Calculated results with some random noise added

Task: estimate the approximate HSE06 result for substitutional F on the O sublattice next to N on the O site in HfO2 (Pca21).
Answer: ε(+4/+2) above the valence band maximum 1.45 eV